Surrogate-model predictions

{"compound": "Fm-3m Co2MnSi(110) on Cmcm ZrGe2(010)", "method": "surrogate r²SCAN+rVV10", "W_sep [J m-2]": 3.3}
{"compound": "tetragonal WSi₂(101)/trigonal HfS₂(0001) interface", "method": "surrogate r²SCAN+rVV10", "remark": "this method failed a lab check: work of separation", "W_sep [J m-2]": 0.4}